| compound | symmetry | system | method | remark | result |
|---|---|---|---|---|---|
| GdAgSe2 | R-3m | - | ML-DFT-HSE06 | - | high-frequency dielectric constant 7.51 |
| a-Al2O3/crystalline Ir3Ag interface | - | - | ML-DFT-r2SCAN | a learned potential made the glass; this method failed a lab check | effective workfunction Φ_eff 5.10 eV |
| Na2BaGeTe4 | I-42m | (100) surface | ML-r2SCAN+rVV10 | - | ionization potential (IP) 5.56 eV |
| Au4SiSe4 | Pban | - | ML-DFT-HSE06 | - | estimated band gap E_g 1.80 eV |
| Lu3CSb | Cmcm | - | ML-DFT-r2SCAN | - | ΔE_f -0.82 eV atom⁻¹ |
| MoCrYO6 | P-31c | (10-12) slab | ML-RPBE | - | COOH adsorption energy using the revised PBE functional of Hammer, Hansen and Nørskov -0.43 eV |
| SiC2N4(110) covered by LaCu2(0001) | - | - | ML-r2SCAN+rVV10 | this method failed a lab check | work per unit area to separate the interface into two free surfaces 1.20 J m⁻² |
| ZnCdMg30S32 | P4/mmm | neutral Mg vacancy (VMg), under magnesium-rich conditions | ML-DFT-r2SCAN | - | formation energy E_f 5.09 eV |
| Ca3Cu2Ge4O14 | Aea2 | - | ML-DFT-r2SCAN | - | estimated band gap E_g 1.21 eV |
| NaLi2I3 | Amm2 | - | ML-r2SCAN+rVV10 | - | average electron effective mass 0.35 m_e |
| a-ZrO2/Nb3Ir interface, with 2 O/nm² at the interface | - | - | ML-DFT-r2SCAN | a learned potential made the glass | work of separation with slabs frozen at the interface geometry 3.70 J m⁻² |
| V-doped Mo at 550 K | - | - | ML-DFT-r2SCAN | - | segregation free energy at grain boundaries (ΔF_seg) -0.02 eV |
| Zn2Ba2As3 | C2/m | - | ML-DFT-HSE06 | - | estimated band gap E_g 0.47 eV |
| M-Ta3LiO8 | - | substitutional Ru on the Ta site (RuTa) | ML-r2SCAN with HSE06 band edges | further charges may be stable | (+1/0) thermodynamic transition level above the valence band edge 1.92 eV |
| In0.5Al0.5As0.5625P0.4375/GaAs0.25P0.75 on Al0.9375Ga0.0625P(001) | - | - | ML-HSE06 + SOC | this method failed a lab check | CBO (GaAs0.25P0.75 − In0.5Al0.5As0.5625P0.4375) 0.41 eV |
| amorphous Si68Sr17Al15 oxynitride with 13% N | - | - | an ML model of a learned potential | - | density 2.84 g/cc |
| S2Cu | Fddd | (131) slab | ML-DFT-r2SCAN | - | work function φ 5.37 eV |
| Tl(0001)/ThO2(111) (fluorite type) interface | - | - | ML-r2SCAN+rVV10 with HSE06 band edges | - | Schottky barrier Φ_n 2.25 eV |
| I-42d ZnSnAs2(110) on Fm-3m CdF2(110) | - | - | ML-r2SCAN+rVV10 with HSE06 band edges | - | VBO (ZnSnAs2 − CdF2) 4.79 eV |
| PrLa2Se3N | Cc | - | ML-r2SCAN+rVV10 | - | ΔE_f -2.19 eV atom⁻¹ |
| AlFe2P3O12 | P63/m | neutral O vacancy (VO), under oxygen-rich conditions | ML-r2SCAN+U | - | formation energy E_f 4.46 eV |
| amorphous CdO on InAs | - | - | ML-r2SCAN with hybrid band edges | a learned potential made the glass; this method failed a lab check | CBO (barrier for electrons) 0.14 eV |
| Ta3S2 | P4/mbm | - | ML-DFT-r2SCAN | - | room-temperature resistivity 59 uOhm cm |
| KNiAu3C6N6 | P-4m2 | - | ML-DFT-r2SCAN | - | hole mass 1.20 m_e |
| Si(110) with a Ti2AlC overlayer, with segregated H | - | - | ML-DFT-r2SCAN | - | interface energy per unit area -0.45 J m⁻² |
| Ir(111)/TiAl-terminated Ti3AlN(001) (antiperovskite type) interface | - | - | ML-r2SCAN+rVV10 | this method failed a lab check | reversible work per unit area to separate the interface into two free surfaces 5.17 J m⁻² |
| amorphous Ge21Se63Te16 | - | - | ML-r2SCAN+rVV10 | a learned potential made the glass | E_form -0.10 eV atom⁻¹ |
| ordered MoSe1.5S0.5 | P-6m2 | temperature: 300 | ML-r2SCAN+rVV10 | - | mean κ_lat at 300 K with no phonon–isotope scattering (r2SCAN phonon BTE) 48 W/mK |
| Ag2YInO4 | P-3m1 | Zr on In's site | ML-DFT-HSE06 | further charges may be stable | (+1/0) thermodynamic transition level above the valence band edge 2.10 eV |
| UPr4C9N8 | Pm | (41-2) slab | an ML model of the study of adsorption in HSE06+D4 (starting from r2SCAN+rVV10's structures) | - | ΔE_ads(CO) at the HSE06-D4 level -0.81 eV |
| Cu2CsAlSeS3 | P1 | - | ML-DFT-r2SCAN | - | high-frequency dielectric constant ε_∞ (r2SCAN) 6.20 |
| bilayer MgGa2S4 (space group 186) | - | - | ML-r2SCAN+rVV10 | this method failed a lab check | energy per unit area required to separate the layers 0.253 J m⁻² |